Estimates for ideal, clean interfaces

Within surrogate r2SCAN+rVV10, LuRh2 (100) (Fd-3m) on FeNi (100) (P4/mmm) is found to have a work of separation of 4 J/m².

a film of Al (111) on V-terminated A15-type V3Si (001) was studied in surrogate r2SCAN+rVV10 (remark: this method has passed no lab check, and failed one on pairs that react), where its work of separation equals 3.3 J/m².

Fm-3m YB12(110) on Pnma CoB(001) was studied in surrogate r2SCAN+rVV10, where its work of separation equals 4.2 J/m².

YIr2 (100) (Fd-3m) on MgSc2S4 (100) (Fd-3m) was studied in surrogate r2SCAN+rVV10 (remark: this method failed a lab check: work of separation), where its work of separation equals 2.4 J/m².

a film of Sc (0001) on Mo-terminated A15-type Mo3Si (001) was studied in surrogate r2SCAN+rVV10 (remark: this method has passed no lab check, and failed one on pairs that react), where its work of separation equals 3.6 J/m².

Within surrogate r2SCAN+rVV10, C2/m TaAs2(10-1) on P63/mmc Ru(10-10) is found to have a work of separation of 3.4 J/m².

Nb5Se4 (110) (I4/m) on ZrB2 (0001) (P6/mmm) was studied in surrogate r2SCAN+rVV10, where its work of separation equals 2.7 J/m².

In (001) (I4/mmm) on K3OI (100) (Pm-3m) was studied in surrogate r2SCAN+rVV10 (remark: this method failed a lab check: work of separation), where its work of separation equals 1.1 J/m².

Within surrogate r2SCAN+rVV10, Be (10-11) (P6_3/mmc) on Ti3AlN (100) (Pm-3m) is found to have a work of separation of 2.9 J/m².

Within surrogate r2SCAN+rVV10, Sr3BiN (110) (Pm-3m) on MnS (100) (Fm-3m) is found to have a work of separation of 0.7 J/m².

Within surrogate r2SCAN+rVV10, a film of Cd (0001) on Mg-terminated cubic perovskite-type KMgF3 (001) (remark: this method failed a lab check: a work of adhesion's change between two substrates) is found to have a work of separation of 0.3 J/m².

RhSi (100) (P2_13) on Ga (100) (Cmce) was studied in surrogate r2SCAN+rVV10, where its work of separation equals 1.9 J/m².

NdGa2 (10-12) (P6/mmm) on Ta (110) (Im-3m) was studied in surrogate r2SCAN+rVV10, where its work of separation equals 3.2 J/m².

Within surrogate r2SCAN+rVV10, Ta2C (0001) (P-3m1) on Pd3Sn (111) (Pm-3m) is found to have a work of separation of 4.3 J/m².

WC (11-20) (P-6m2) on Ba3MgNb2O9 (0001) (P-3m1) was studied in surrogate r2SCAN+rVV10 (remark: this method failed a lab check: work of separation), where its work of separation equals 2.3 J/m².

Within surrogate r2SCAN+rVV10, Sr2SnS4 (010) (Ama2) on Sc2Te3 (001) (Fddd) is found to have a work of separation of 0.7 J/m².

YH2 (110) (Fm-3m) on Nb3Ge (110) (Pm-3n) was studied in surrogate r2SCAN+rVV10, where its work of separation equals 2.6 J/m².

TaS2 (0001) (P6_3/mmc) on Ba2ZrO4 (001) (I4/mmm) was studied in surrogate r2SCAN+rVV10 (remark: this method failed a lab check: work of separation), where its work of separation equals 0.6 J/m².

Cmcm SrSn(111) on P63/mmc Zr(10-10) was studied in surrogate r2SCAN+rVV10, where its work of separation equals 1.9 J/m².

TaNi3 (010) (Pmmn) on V3Sn (100) (Pm-3n) was studied in surrogate r2SCAN+rVV10, where its work of separation equals 4.6 J/m².

GdSb (100) (Fm-3m) on NiSi (001) (Pnma) was studied in surrogate r2SCAN+rVV10, where its work of separation equals 1.8 J/m².

LiZn (111) (Fd-3m) on LaZn (110) (Pm-3m) was studied in surrogate r2SCAN+rVV10, where its work of separation equals 1.4 J/m².

Ge (111) (Fd-3m) on Ag3PSe4 (010) (Pmn2_1) was studied in surrogate r2SCAN+rVV10, where its work of separation equals 1.1 J/m².

Fm-3m Yb(110) on Cmcm ScGe(111) was studied in surrogate r2SCAN+rVV10, where its work of separation equals 1.5 J/m².